Surrogate-model predictions

Calculations on a complex of a substitutional calcium impurity at the hafnium site and a substitutional zirconium impurity at the hafnium site in hafnium(IV) oxide (Pca2_1) with ML-estimated hybrid DFT (HSE06) (remark: shallow levels aren't counted) yield a trap level Et − Ev (+1/0) of 0.49 eV.
With estimated hybrid DFT (HSE06), we obtain for a complex of a substitutional phosphorus impurity at the carbon site and a substitutional rhenium impurity at the silicon site in 4H-carborundum (remark: shallow levels aren't counted) a trap level Et − Ev (+2/+1) of 1.32 eV.